Surrogate-model predictions

Crystal, Space group, System, Method, Remark, Result
α-quartz SiO2, -, single Li atom replacing Si as a nearest neighbour of Li at an interstitial site, surrogate HSE06, -, pair binding energy at total charge 0 2.42 eV
rutile GeO2, -, W atom occupying a Ge site next to a N_i interstitial, surrogate HSE06, shallow levels aren't counted, +3/+2 thermodynamic level (from VBM) 0.95 eV
B4 ZnO, -, Hf-on-Zn substitution as a nearest neighbour of one Ge atom in place of a host Zn atom, ML-HSE06, shallow levels aren't counted, location of ε(+2/+1) above the valence band edge 2.35 eV
ZnTe, F-43m, "mobile interstitial Au, q = +1, zinc-blende", ML-predicted r2SCAN, -, activation energy for migration 0.38 eV
ZrO2, P42/nmc, "Fe migration by the interstitial mechanism, tetragonal, charge +3", estimated r2SCAN, -, energy barrier for diffusion (excluding formation) 2.21 eV
"Hf0.5Zr0.5O2 in hafnia's polar orthorhombic form, with Hf and Zr in alternate (001) planes", -, C_O substitutional defect adjacent to the Zn-on-Hf substitution, ML-estimated HSE06, shallow levels aren't counted, position of the +5/+4 level above the VBM 0.07 eV
monoclinic HfO2, -, Sr substituting for Hf and the Se_O substitutional defect on neighbouring sites, estimated HSE06, shallow levels aren't counted, +4/+2 level below the conduction band minimum 4.41 eV
germanium, -, C on Ge's site next to interstitial Cl, estimated HSE06, -, neutral-state association energy 0.55 eV
theta-Al2O3, -, nearest-neighbor pair of a vacancy on the Al site and the Al vacancy, ML-HSE06, -, binding energy associated with v_Al(0) + v_Al(0) → v_Al–v_Al(0) 1.12 eV
SnO2, -, "Si interstitial carrying total charge 0, rutile", surrogate r2SCAN, -, migration energy 0.96 eV
bixbyite In2O3, -, Ta replacing an In atom paired with Ti at an In site, estimated HSE06, -, binding energy (positive if they attract) (Fermi level at the conduction band's bottom) -0.51 eV
4H-SiC, -, vacancy-mediated Ru_C (V_C partner) in charge state 0, ML-predicted HSE06, -, migration barrier 4.98 eV
ZnS, F-43m, "Te interstitial carrying total charge +1, zinc-blende", surrogate r2SCAN, -, migration barrier 0.71 eV
zinc-blende GaAs, -, Hf_Ga-O_As pair, ML-HSE06, -, binding energy (positive if they attract) (Hf_Ga(+1) + O_As(-1) → Hf_Ga–O_As(0)) 1.18 eV
"crystalline InGaZnO4, with Ga and Zn ordered in rows", -, one Mg atom in place of a host Ga atom with substitutional Ta on the In site as its nearest neighbour, ML-estimated HSE06, -, binding energy of the complex formed via Mg_Ga(-1) + Ta_In(+2) → Mg_Ga–Ta_In(+1) 0.69 eV
BAs, F-43m, "La migration by the interstitial mechanism, zinc-blende, charge +3", ML-estimated r2SCAN, -, migration barrier 2.37 eV
cubic Sc2O3, Ia-3, C_O-Mn_i complex, ML-estimated HSE06, shallow levels aren't counted, transition level above valence band (0/-1) 3.7 eV
bulk 2H-WSe2, -, nearest-neighbor pair of Ti on the W site and Ga in place of one W atom, ML-predicted HSE06, shallow levels aren't counted, -1/-2 charge-state transition energy above the VBM 0.7 eV
HfSiO4, I41/amd, Sc on the Si site paired with a Cl atom at an interstitial site, surrogate HSE06, -, association energy for Sc_Si(0) + Cl_i(+1) → Sc_Si–Cl_i(+1) 1.28 eV
silicon, -, sulfur replacing a silicon atom beside palladium at a silicon site, estimated HSE06, shallow levels aren't counted, CBM-referenced depth of ε(+2/+1) 0.9 eV
fluorite CaF2, -, Mg_Ca-P_F complex, ML-estimated HSE06, -, Fermi-level-dependent binding energy at the conduction band's bottom 0.69 eV
periclase (MgO), -, Ca at a Mg site next to S at an O site, estimated HSE06, -, binding energy with pair and constituents neutral -0.06 eV
AlN, P63mc, "interstitially diffusing Ta in charge state +3, wurtzite", ML-r2SCAN, -, migration barrier 1.78 eV
C, -, "Co(i), q = +3, diamond-cubic", surrogate HSE06, -, energy barrier for diffusion (excluding formation) 2.97 eV